Approximate values from a learned model for real and hypothetical materials

[ML-r2SCAN with HSE06's shift] amorphous P0.93La0.07O1.535N0.597 (remark: a learned potential made the glass; this method failed a lab check): estimated Tauc band gap = 5.7 eV
[ML-r2SCAN+rVV10 with HSE06 band edges] Ag(111) on YAlO3(100) (orthorhombic perovskite structure): Schottky barrier Φn = 3.4 eV
[ML-DFT-r2SCAN] monoclinic HfPtLi4O6 in C2: heat of formation = -2.2 eV/atom
[ML-DFT-r2SCAN] Hf3Be electrode on a-Al2O3 (remark: a learned potential made the glass): rigid work of separation = 3.8 J m-2
[ML-DFT-r2SCAN] monoclinic ordered Sc0.25Ga0.75N in Cm: εs = 11
[ML-DFT-r2SCAN] monoclinic Pt2Ni6Fe in C2/m: plasma frequency = 5.2 eV
[ML-DFT-r2SCAN] trigonal Co3Nb8MnTa4Te32 in P3m1: modulus of rigidity = 16 GPa
[ML-r2SCAN and HSE06] triclinic AuPr3O6 in P-1: ε∞ = 4.4
[ML-DFT-r2SCAN] cubic RhPdCu16Al8Sc7 in Pm-3m: B0 = 124 GPa
[ML-r2SCAN+rVV10 with HSE06 band edges] Os (0001) deposited on ZrSiO4 (100): Schottky barrier Φn = 2.4 eV
[an ML model of a dielectric-dependent hybrid with spin–orbit coupling] LaScO3–Ca0.5Ba0.5SnO3 heterointerface, strained to PbSnO3 (001) (remark: this method failed a lab check): valence-band edge of the first layer above that of the second layer = 0.7 eV
[ML-r2SCAN+rVV10 with HSE06 band edges] Bi (0001) deposited on MgO (001): Schottky barrier Φn = 4.2 eV
[ML-r2SCAN+rVV10] monolayer MoSe2 on TiSe2: unrelaxed W_sep = 0.3 J m-2
[ML-r2SCAN+rVV10 with HSE06 band edges] orthorhombic CsCuO (110) covered by cubic Pd3Sn (100) (remark: this method failed a lab check): Schottky barrier Φn = 1.5 eV
[ML-DFT-HSE06] amorphous Ge32As8Se60 (remark: a learned potential made the glass): estimated Eg (without band tails) = 2.1 eV
[ML-r2SCAN with HSE06 band edges] WNi4 in contact with Si (111), with interfacial Mo (remark: this method failed a lab check): Schottky barrier Φn = 0.6 eV
[ML-r2SCAN+rVV10] Pt (111) deposited on W2B (101) (remark: this method failed a lab check): work of separation (WoS) = 5.2 J m-2
[ML-r2SCAN+rVV10] trigonal Ca2RaSe3 in P-3m1: hole eff. mass = 0.8 m_e
[ML-DFT-HSE06] orthorhombic TiPbO3 in Pcca, titanium self-interstitial (remark: further charges may be stable): transition level ε(0/−1) measured from the VBM = 3.3 eV
[ML-r2SCAN+rVV10] tetragonal SnF4 (001)/6H SiC (0001)B junction (remark: this method failed a lab check): work of interfacial separation = 1.7 J m-2
[ML-DFT-r2SCAN] amorphous 51.5SiO2·22.7Al2O3·25.8SrO (remark: a learned potential made the glass): estimated band gap including tail states = 4.4 eV
[ML-DFT-r2SCAN] rhombohedral ZnAu2Na6 in R-3m: plasma frequency = 4.0 eV
[an ML model of a dielectric-dependent hybrid with spin–orbit coupling] SrTi0.25Sn0.75O3–SrZrO3 heterointerface, strained to Y0.5Bi0.5LuO3 (001) (remark: this method failed a lab check): conduction-band edge of the second layer above that of the first layer = 0.9 eV
[ML-evGW0] rhombohedral MoSc6O12 in R-3: estimated Eg = 4.5 eV